Q: What does ML-r²SCAN give for Ca2AgSn2 (Pn-3m)?
A: The stiffness matrix element C11 is 77 GPa.

Task: estimate the ML-r²SCAN shifted to the HSE06 gap result for Ga5HfO14Y3 (P321).
Answer: absorption coefficient at 589 nm from direct transitions 0 per μm